Machine-learning estimates, not calculations

| compound | functional | remark | work of separation [J/m²] |
|---|---|---|---|
| Fm-3m Ag(110) on P212121 GeF2(011) | ML-estimated r2SCAN+rVV10 | this method failed a lab check: work of separation | 0.5 |
| P63/mmc Ti3SiC2(0001) on F-43m AlAs(111)B | ML-estimated r2SCAN+rVV10 | this method failed a lab check: work of separation | 3.5 |
| TaN (10-10) [P-6m2]/orthorhombic Li<sub>2</sub>PdO<sub>2</sub> (001) junction | ML-estimated r2SCAN+rVV10 | this method failed a lab check: work of separation | 0.7 |
| hexagonal ZrB<sub>2</sub> (0001)/tetragonal FePt (001) junction | ML-estimated r2SCAN+rVV10 | - | 5.7 |
| Im-3m Cr(100) on R-3m Bi(01-15) | ML-estimated r2SCAN+rVV10 | - | 1.7 |
| orthorhombic SrRuO<sub>3</sub> (010)/cubic CuBr (110) junction | ML-estimated r2SCAN+rVV10 | this method failed a lab check: work of separation | 0.9 |
| cubic LaMg (100)/rhombohedral LaCuO<sub>3</sub> (10-14) junction | ML-estimated r2SCAN+rVV10 | - | 5.7 |
| I4/mmm Sr2TiO4(001) on P213 ZrOS(110) | ML-estimated r2SCAN+rVV10 | - | 1 |
| rhombohedral RbYS<sub>2</sub> (0001)/trigonal CaCd<sub>2</sub>Sb<sub>2</sub> (0001) junction | ML-estimated r2SCAN+rVV10 | - | 0.2 |
| orthorhombic BaCl<sub>2</sub> (100)/trirutile Bi<sub>2</sub>MgO<sub>6</sub> (100) junction | ML-estimated r2SCAN+rVV10 | - | 0.8 |
| trigonal Er<sub>2</sub>O<sub>2</sub>Se (0001)/α-SrUO<sub>4</sub> (01-12) junction | ML-estimated r2SCAN+rVV10 | - | 1.8 |
| β-K<sub>2</sub>SO<sub>4</sub> (001)/cubic BP (100) junction | ML-estimated r2SCAN+rVV10 | - | 0.3 |